Task: estimate the ML-r²SCAN result for amorphous Zr53Si42Y5 oxynitride with 21% N (remark: a learned potential made the glass).
Answer: formation energy -2.76 eV/atom

Task: estimate the ML-r²SCAN result for glassy Y-Si-Al-O-N (cation ratio Y:Si:Al = 40:34:26, N/(N+O) = 0.11) (remark: a learned potential made the glass).
Answer: formation energy -3.12 eV/atom

Task: estimate the ML-r²SCAN result for amorphous Si57Sc32Ti11 oxide (remark: a learned potential made the glass).
Answer: formation energy -3.15 eV/atom

Task: estimate the ML-r²SCAN+D3 result for glassy As–Te–S (16 at.% As, 24 at.% Te and 60 at.% S) (remark: a learned potential made the glass).
Answer: formation energy 0.05 eV/atom

Q: What does ML-r²SCAN give for glassy Si-Y-O-N (cation ratio Si:Y = 75:25, N/(N+O) = 0.39) (remark: a learned potential made the glass)?
A: The formation energy is -2.34 eV/atom.

Task: estimate the ML-r²SCAN result for glassy Si₀.₅₆Al₀.₃₂Y₀.₁₂Ox (remark: a learned potential made the glass).
Answer: formation energy -3.08 eV/atom

Task: estimate the ML-r²SCAN result for glassy Si-Sr-O-N (cation ratio Si:Sr = 80:20, N/(N+O) = 0.3) (remark: a learned potential made the glass).
Answer: formation energy -2.38 eV/atom

Task: estimate the ML-r²SCAN+D3 result for glassy Si–Se (14 at.% Si and 86 at.% Se) (remark: a learned potential made the glass).
Answer: formation energy -0.11 eV/atom

Q: What does ML-r²SCAN give for amorphous Al42Mg34Sb15Ti9 oxide (remark: a learned potential made the glass)?
A: The formation energy is -2.84 eV/atom.

Task: estimate the ML-r²SCAN result for glassy Si-Ti-O-N (cation ratio Si:Ti = 97:3, N/(N+O) = 0.12) (remark: a learned potential made the glass).
Answer: formation energy -2.65 eV/atom

Q: What does ML-r²SCAN give for amorphous Al46Si40Y14 oxide (remark: a learned potential made the glass)?
A: The formation energy is -3.13 eV/atom.

Q: What does ML-r²SCAN+D3 give for amorphous Ge20Sb39Te16Se25 (remark: a learned potential made the glass)?
A: The formation energy is -0.03 eV/atom.

Q: What does ML-r²SCAN+D3 give for amorphous Sb23Ga3Te74 (remark: a learned potential made the glass)?
A: The formation energy is 0.02 eV/atom.

Task: estimate the ML-r²SCAN+D3 result for amorphous As50Se39Ge11 (remark: a learned potential made the glass).
Answer: formation energy -0.01 eV/atom

Task: estimate the ML-r²SCAN result for glassy Si-Ta-O-N (cation ratio Si:Ta = 92:8, N/(N+O) = 0.16) (remark: a learned potential made the glass).
Answer: formation energy -2.54 eV/atom

Task: estimate the ML-r²SCAN+D3 result for glassy As–Te–Se–S (24 at.% As, 13 at.% Te, 7 at.% Se and 56 at.% S) (remark: a learned potential made the glass).
Answer: formation energy 0.01 eV/atom

Q: What does ML-r²SCAN+D3 give for glassy Al–Ge–Te–S (20 at.% Al, 27 at.% Ge, 42 at.% Te and 11 at.% S) (remark: a learned potential made the glass)?
A: The formation energy is -0.30 eV/atom.

Q: What does ML-r²SCAN give for amorphous Si68Y32 oxynitride with 38% N (remark: a learned potential made the glass)?
A: The formation energy is -2.44 eV/atom.

Task: estimate the ML-r²SCAN+D3 result for glassy Ge–Sb–Te–Se (29 at.% Ge, 11 at.% Sb, 14 at.% Te and 46 at.% Se) (remark: a learned potential made the glass).
Answer: formation energy -0.12 eV/atom

Task: estimate the ML-r²SCAN result for glassy Si-Zr-Al-O-N (cation ratio Si:Zr:Al = 57:31:12, N/(N+O) = 0.37) (remark: a learned potential made the glass).
Answer: formation energy -2.33 eV/atom

Task: estimate the ML-r²SCAN result for glassy SiTiLaOx (Si:Ti:La = 85:10:5) (remark: a learned potential made the glass).
Answer: formation energy -2.98 eV/atom

Q: What does ML-r²SCAN give for glassy SiLaOx (Si:La = 83:17) (remark: a learned potential made the glass)?
A: The formation energy is -3.05 eV/atom.

Q: What does ML-r²SCAN give for amorphous Si44Ti41La15 oxide (remark: a learned potential made the glass)?
A: The formation energy is -3.08 eV/atom.

Task: estimate the ML-r²SCAN result for amorphous S62La38 oxide (remark: a learned potential made the glass).
Answer: formation energy -2.71 eV/atom

Q: What does ML-r²SCAN give for glassy Si-Al-Ti-O-N (cation ratio Si:Al:Ti = 48:42:10, N/(N+O) = 0.4) (remark: a learned potential made the glass)?
A: The formation energy is -2.21 eV/atom.

Q: What does ML-r²SCAN+D3 give for amorphous Ge27Sb23S50 (remark: a learned potential made the glass)?
A: The formation energy is -0.16 eV/atom.

Q: What does ML-r²SCAN give for glassy Mg-Si-Y-O-N (cation ratio Mg:Si:Y = 61:30:9, N/(N+O) = 0.27) (remark: a learned potential made the glass)?
A: The formation energy is -2.45 eV/atom.

Task: estimate the ML-r²SCAN result for amorphous Ta42Si31Sr14Y13 oxide (remark: a learned potential made the glass).
Answer: formation energy -3.13 eV/atom

Q: What does ML-r²SCAN give for glassy Si₀.₄₉Sr₀.₃₂La₀.₁₉Ox (remark: a learned potential made the glass)?
A: The formation energy is -3.25 eV/atom.

Task: estimate the ML-r²SCAN result for glassy Si₀.₄₈La₀.₄₉Ti₀.₀₃Ox (remark: a learned potential made the glass).
Answer: formation energy -3.38 eV/atom

Task: estimate the ML-r²SCAN+D3 result for amorphous As20Ge4Te76 (remark: a learned potential made the glass).
Answer: formation energy 0.12 eV/atom

Q: What does ML-r²SCAN give for amorphous Mg52Si43Ti5 oxide (remark: a learned potential made the glass)?
A: The formation energy is -2.94 eV/atom.